Estimates, from a fitted model

ML-estimated band-gap energy [electron-volts]
SnS1.79Se0.21 (P-3m1): 1.96
Sm2Pt2O7: 1.84
monoclinic In0.98Sb0.02TeI (#14): 1.99
monoclinic CrPS (#14): 0.67
AgO4Rb2Ta: 3.27
B0.96Lu0.04HO2: 6.70
hexagonal Ho3CoSbS7 (#173): 1.27
Ta0.29Hf0.71N0.5O1.5: 2.77